{"compound": "Ba3SrIr2O9", "space_group": "#194", "method": "ML-r2SCAN+U", "phonon free energy at 600 K [meV per atom]": -105}
{"compound": "Cd3In3Sb2Te3As", "space_group": "#1", "method": "ML-r2SCAN+rVV10", "phonon free energy at 600 K [meV per atom]": -233}
{"compound": "Ca9C3N2", "space_group": "#164", "method": "ML-r²SCAN", "phonon free energy at 600 K [meV per atom]": -100}
{"compound": "AlTi3O8", "space_group": "#59", "method": "ML-r²SCAN", "phonon free energy at 600 K [meV per atom]": -24}